{"compound": "CaSm2HfO6", "space_group": "P4mm", "method": "ML-r2SCANh", "high-frequency relative permittivity": 3.68}
{"compound": "Sr3TeS2", "space_group": "Immm", "method": "ML-r2SCAN+rVV10", "hole effective mass mh* [m0]": 0.65}
{"compound": "ThRh2Ni3", "space_group": "Cmmm", "system": "(010) surface", "method": "ML-DFT (r2SCAN)", "electron work function [eV]": 3.69}
{"compound": "Pm-3m KMgF3(100) on Pbcn MgTe2O5(010)", "method": "ML-r2SCAN+rVV10 with HSE06 band edges", "valence band discontinuity ΔEv (positive if higher in the film) [eV]": -3.46}